formula & symmetry & method & remark & predicted E_gap [eV] \\
\hline
Tb2H6Ir2O9 & P2_1/c, No. 14 & ML-QSGW & 4f levels left out & 5.14 \\
Co2Fe3Ti(TaO4)6 & Pmmn, No. 59 & ML-HSE06 & - & 2.39 \\
WNiS4 & P-6m2 & ML-DD-r²SCANH with spin-orbit coupling & - & 0.73 \\
Ca3CdTe8 & R-3, No. 148 & ML-HSEsol & - & 1.50 \\
La2MnZrO6 & Fm-3m, No. 225 & ML-HSE06 & - & 3.62 \\
Ca2TiO4 & P2_1/c, No. 14 & ML-DD-RSH-CAM with spin-orbit coupling & - & 7.70 \\
ordered BaHg0.5Cd0.5Se2 & I-42m, No. 121 & ML-GW (G₀W₀@r²SCAN) & - & 2.28 \\
AgNa11Ga4F24 & R3 & ML-HSEsol & - & 5.36 \\
Cu11Al9 & P2/m & ML-HSE06 & - & 0.00 \\
CsNaSc2V2O8 & P4/nmm & ML-HSE06 & - & 3.01 \\
(VO)3(AsO4)2·2H2O & P-1, No. 2 & ML-HSE06 & - & 2.85 \\
CsAu & P213 & ML-HSE06 & - & 2.51 \\
NiInZrTe3 & I4cm, No. 108 & ML-HSE06 & - & 0.00 \\
Cs4U3S10 & I4/mmm, No. 139 & ML-HSE06 & - & 0.46 \\
Cu4CoTa3O12 & R3 & ML-HSE06 & - & 1.18 \\
Sc3O3N & P2_1/m, No. 11 & ML-GW (G₀W₀@r²SCAN) & - & 3.08 \\
Ni2GaGeO6 & R3, No. 146 & ML-HSE06 & - & 0.91 \\
Mg2VZnIn2O9 & P2_1, No. 4 & ML-HSE06 & - & 1.40 \\
ordered RbGa0.5Al0.5Se2 & Fddd, No. 70 & ML-HSE06 & - & 3.39 \\
MgCdTeSeO7 & P21/c & ML-HSE06+D3 & - & 4.79 \\
ordered Hf0.4Zr0.6SnO3 & Pmm2, No. 25 & ML-HSE06 & - & 2.37 \\
Mg5Ga6O14 & C2/m, No. 12 & ML-HSE06 & - & 4.66 \\
K3SiSe3 & P2, No. 3 & ML-HSE06 & - & 3.45 \\
FeMo2O4 & I41/amd & ML-HSE06 & - & 1.95 \\